Learned estimates of DFT results for possibly hypothetical materials (not simulated directly).

MgNiZnSi₂ (space group I4̄m2, #119) was studied in ML-r²SCAN, where its rigidity modulus equals 38 GPa.
Within ML-r²SCAN, YSc₆Ti₄SbO₂₁ (space group P2₁2₁2₁, #19) is found to have a rigidity modulus of 80 GPa.
Within ML-PBEsol, CoIr₃ (space group I4/mmm, #139) is found to have a rigidity modulus of 204 GPa.
MgTi4Cu5Pd6 (space group P3m1) was studied in ML-r²SCAN, where its rigidity modulus equals 46 GPa.
Within ML-r²SCAN, InTaF3 (space group P1) is found to have a rigidity modulus of 11 GPa.
GaSi2Ru3Pt (space group P63/mmc) was studied in ML-r²SCAN, where its rigidity modulus equals 91 GPa.
Within ML-r2SCAN+rVV10, Pa3Au4Zn2 (space group P21/m) is found to have a rigidity modulus of 40 GPa.
Fr₅Ta₃O₁₀ (space group P1̄, #2) was studied in ML-r²SCAN, where its rigidity modulus equals 9 GPa.
Within ML-r²SCAN, ZrMgZnAl (space group Pmmm, #47) is found to have a rigidity modulus of 69 GPa.
AgBiTeS (space group P4/nmm, #129) was studied in ML-r2SCAN+rVV10, where its rigidity modulus equals 22 GPa.
AlHfO₂(BO₃) (space group Cc, #9) was studied in ML-r²SCAN, where its rigidity modulus equals 88 GPa.
Zn₂In₂TeP₂S (space group I2₁2₁2₁, #24) was studied in ML-r2SCAN+rVV10, where its rigidity modulus equals 30 GPa.
Na3Ru4O14 (space group C2) was studied in ML-r²SCAN, where its rigidity modulus equals 23 GPa.
ScTiCoSi₂OsPd₆ (space group P4mm, #99) was studied in ML-r²SCAN, where its rigidity modulus equals 73 GPa.
Within ML-r2SCAN+rVV10, Ti₄CuGaN₂ (space group P6̄m2, #187) is found to have a rigidity modulus of 104 GPa.
Within ML-r2SCAN+rVV10, TbOs4B4 (space group P42/n) is found to have a rigidity modulus of 107 GPa.